Machine-learning estimates for possibly hypothetical materials (not calculations)

According to ML-r2SCAN+rVV10, the (111) face of Cr2Si in I4/mcm, #140 has a surface energy per unit area of 2.27 J m⁻².